{"formula": "N51S", "sg": "R3", "xc": "ML-HSE06", "magnetic moment [μB/atom]": 0.01}
{"formula": "Sc3Se4", "sg": "P63/m", "xc": "ML-PBEsol", "magnetic moment [μB/atom]": 0.00}